Estimated by a model fitted to DFT

formula & space group & case & method & result \\
\hline
zinc-blende GaP & F-43m & one O atom in an interstitial position and the O-on-P substitution side by side & ML-estimated HSE06 & binding energy associated with O_P(-1) + O_i(0) → O_P–O_i(-1) 0.95 eV \\
bulk 2H-WSe2 & - & nearest-neighbor pair of a Co_i interstitial and N replacing a Se atom & estimated HSE06 & binding energy (positive if they attract) (between neutral defects) 1.69 eV \\
monoclinic HfO2 & P21/c & C_Hf-Nb_Hf complex & ML-HSE06 & pair binding energy at total charge -4 0.47 eV \\
antiferrodistortive SrTiO3 & - & Li atom occupying a Sr site next to a vacant Sr site & ML-predicted HSE06 & reaction energy gain for Li_Sr(0) + v_Sr(0) → Li_Sr–v_Sr(0) 0.45 eV \\
β-Ga2O3 & - & Ta on Ga's site next to a vacancy of O & estimated HSE06 & binding energy (positive if they attract) (Fermi level at mid-gap) -1.37 eV \\
orthorhombic Si2N2O & - & Mo_Si-Se_N pair & surrogate HSE06 & association energy for Mo_Si(0) + Se_N(-1) → Mo_Si–Se_N(-1) 1.79 eV \\
SiGe, ordered as zinc blende (the real alloy is random) & - & Li interstitial next to the C-on-Si substitution & estimated HSE06 & binding energy when E_F lies at the conduction band's bottom -0.06 eV \\
alpha-quartz SiO2 & P3221 & Sr on Si's site next to interstitial F & ML-HSE06 & pair binding energy (Sr_Si(0) + F_i(0) → Sr_Si–F_i(0)) 2.3 eV \\
romarchite (SnO) & - & C on O's site next to Y on Sn's site & ML-HSE06 & energy released by the reaction C_O(0) + Y_Sn(+1) → C_O–Y_Sn(+1) 0.07 eV \\
bixbyite In2O3 & Ia-3 & C on In's site next to La on In's site & ML-HSE06 & neutral-state association energy 0.72 eV \\
4H-SiC & P63mc & substitutional P on the Si site in the first coordination shell of La on the Si sublattice & surrogate HSE06 & binding energy (positive if they attract) (Fermi level at the conduction band's bottom) 0.66 eV \\
wurtzite GaN & - & S_N-V_N complex & estimated HSE06 & binding energy for S_N(+1) + v_N(0) → S_N–v_N(+1) 0.42 eV \\
sapphire (Al2O3) & - & Cr interstitial next to a Cu atom at an interstitial site & estimated HSE06 & complex binding energy, Cr_i(+1) + Cu_i(+1) → Cr_i–Cu_i(+2) 0.09 eV \\
wurtzite AlN & - & C at a site normally held by Al adjacent to In at a site normally held by Al & estimated HSE06 & binding energy for all-neutral constituents 0.4 eV \\
zincite (ZnO) & - & Cl on O's site next to interstitial Zn & ML-HSE06 & binding energy (Fermi level at mid-gap) -1.07 eV \\
diamond cubic Si & - & complex of a Ga substitutional and interstitial vanadium & estimated hybrid DFT (HSE06) & binding energy (positive if they attract) (Ga_Si(-1) + vanadium_i(+2) → Ga_Si–vanadium_i(+1)) 1.1 eV \\